Estimates from a network trained on simulations for possibly hypothetical materials

the Ag$_8$PbZn$_{16}$HgGa$_6$S$_{32}$(001) surface in P-42m, no. 111 was studied in ML-r2SCAN meta-GGA, where its surface energy per unit area equals 0.6 J m-2. Within an ML model of the study of adsorption in HSE06+D4 (starting from r2SCAN's structures), a (100)-oriented surface of gallium vanadium oxide (GaVO$_3$) in Pm-3m, no. 221 is found to have an energy of adsorption of oxygen from D4-corrected HSE06 of 0.8 eV. Within ML-r2SCAN+rVV10 with HSE06 band edges, monolayer WSSe (S side down) on Cu3Au(111) (remark: this method failed a lab check) is found to have a Schottky barrier to the conduction band of 0.5 eV. amorphous Sr$_{0.56}$Si$_{0.44}$O$_x$N$_y$ (N/(N+O) = 0.24) was studied in an ML model of a learned potential, where its density equals 3.8 g/cm³. Within ML-r2SCAN meta-GGA, amorphous Hf$_{0.52}$Sc$_{0.48}$O$_x$N$_y$ (N/(N+O) = 0.57) (remark: a learned potential made the glass) is found to have an ε$_s$ of 25. Within ML-r2SCAN meta-GGA, ordered CaTe$_{0.5}$Se$_{0.5}$ in R-3m, no. 166 (absolute temperature 300 K) is found to have a κ$_L$ (isotopically pure) of 7 W/(m·K). Within ML-r2SCAN meta-GGA, Nb$_2$CuBC$_2$ in Cmcm, no. 63 is found to have an estimated electronic band gap of 0.0 eV. Within ML-r2SCAN meta-GGA, a (221)-oriented surface of TaFe$_2$Ru intermetallic in P4/mmm, no. 123 is found to have a surface energy per unit area of 2.8 J m-2.